Surrogate-model predictions

crystal & method & remark & ideal work of separation (W_sep) [J/m2] \\
\hline
TiRu(110) (Pm-3m)/FeSe2(001) (Pnnm) interface & ML-predicted r²SCAN+rVV10 & this method failed a lab check: work of separation & 3.2 \\
Pm-3n W(110) on Fd-3m Y2Ti2O7(110) & ML-predicted r²SCAN+rVV10 & this method failed a lab check: work of separation & 2 \\
KCl(100) (Fm-3m)/Rb2PtS2(001) (Immm) interface & ML-predicted r²SCAN+rVV10 & - & 0.3 \\
WP2(021) (Cmc21)/CoSi2(111) (Fm-3m) interface & ML-predicted r²SCAN+rVV10 & - & 1.9 \\